{"compound": "ThZn3Ga2CoS4 (001) surface", "space_group": "C2", "method": "ML-r2SCAN meta-GGA", "valence band maximum below the vacuum level [eV]": 4.92}
{"compound": "CsRb2Au3Sb2", "space_group": "R-3m", "system": "(0001) surface", "method": "ML-r2SCAN meta-GGA", "valence band maximum below the vacuum level [eV]": 2.69}
{"compound": "SnS2 (110) surface", "space_group": "I-42d", "method": "ML-r2SCAN meta-GGA", "valence band maximum below the vacuum level [eV]": 6.38}
{"compound": "NaAg3Cu12O8 (0001) surface", "space_group": "R-3m", "method": "ML-r2SCAN+U", "valence band maximum below the vacuum level [eV]": 5.06}
{"compound": "Sr3Ga2F12", "space_group": "Ia-3d", "system": "(100) surface", "method": "ML-r2SCAN meta-GGA", "valence band maximum below the vacuum level [eV]": 8.37}
{"compound": "UO2(SeO4)", "space_group": "P2_1/c", "system": "(101) face", "method": "ML-r2SCAN meta-GGA", "valence band maximum below the vacuum level [eV]": 8.65}
{"compound": "RbKTl2Te4 (211) surface", "space_group": "I422", "method": "ML-r2SCAN+rVV10", "valence band maximum below the vacuum level [eV]": 4.65}
{"compound": "CaGa2O4 (01-15) surface", "space_group": "R-3", "method": "ML-r2SCAN meta-GGA", "valence band maximum below the vacuum level [eV]": 5.67}
{"compound": "CsInSi7Te12 (11-1) surface", "space_group": "P1", "method": "ML-r2SCAN meta-GGA", "valence band maximum below the vacuum level [eV]": 5.18}
{"compound": "MgGeO3", "space_group": "Cmce", "system": "(001) surface", "method": "ML-r2SCAN+U", "valence band maximum below the vacuum level [eV]": 7.19}
{"compound": "KCrP2S7 (010) surface", "space_group": "C2", "method": "ML-r2SCAN meta-GGA", "valence band maximum below the vacuum level [eV]": 5.55}
{"compound": "SiS2", "space_group": "Ibam", "system": "(110) surface", "method": "ML-r2SCAN+rVV10", "valence band maximum below the vacuum level [eV]": 6.47}
{"compound": "Li2LaAlS4 (001) surface", "space_group": "I-42m", "method": "ML-r2SCAN meta-GGA", "valence band maximum below the vacuum level [eV]": 5.52}
{"compound": "CuPdO3", "space_group": "P-1", "system": "(10-1) surface", "method": "ML-r2SCAN meta-GGA", "valence band maximum below the vacuum level [eV]": 6.24}
{"compound": "CrHfAsO6 (10-3) surface", "space_group": "P2_1/c", "method": "ML-r2SCAN+U", "valence band maximum below the vacuum level [eV]": 6.37}
{"compound": "Sr4Ru2WO12 (10-14) surface", "space_group": "R-3", "method": "ML-r2SCAN meta-GGA", "valence band maximum below the vacuum level [eV]": 5.26}
{"compound": "RbCl (001) surface", "space_group": "I-42m", "method": "ML-r2SCAN+rVV10", "valence band maximum below the vacuum level [eV]": 6.31}
{"compound": "CsPa3O8 (0001) surface", "space_group": "R-3m", "method": "ML-r2SCAN+rVV10", "valence band maximum below the vacuum level [eV]": 3.44}
{"compound": "NaYNiWO6", "space_group": "P21", "system": "(100) surface", "method": "ML-r2SCAN+U", "valence band maximum below the vacuum level [eV]": 6.14}
{"compound": "CaSr5O6", "space_group": "C2/m", "system": "(001) surface", "method": "ML-r2SCAN meta-GGA", "valence band maximum below the vacuum level [eV]": 3.69}
{"compound": "HfZrO4 (105) surface", "space_group": "I-4m2", "method": "ML-r2SCAN meta-GGA", "valence band maximum below the vacuum level [eV]": 7.02}
{"compound": "Li4Hf2MgZnF16 (010) surface", "space_group": "P-1", "method": "ML-r2SCAN meta-GGA", "valence band maximum below the vacuum level [eV]": 8.99}
{"compound": "CsCoOF", "space_group": "Pna21", "system": "(110) surface", "method": "ML-r2SCAN meta-GGA", "valence band maximum below the vacuum level [eV]": 2.21}
{"compound": "LiYO2 (0001) surface", "space_group": "R-3m", "method": "ML-r2SCAN meta-GGA", "valence band maximum below the vacuum level [eV]": 4.73}